Formula, Symmetry, Method, Remark, Result
In0.25Al0.5625Ga0.1875As/AlGaAs (Al fraction 0.3125) heterostructure grown on GaAs(001), -, ML-HSE06+SOC, this method failed a lab check, valence band offset Ev(first layer) − Ev(second layer) 0.0 eV
hexagonal Zn4AgIr3La2, No. 190, ML-r2SCAN meta-GGA, -, formation energy from the elements -0.5 eV per atom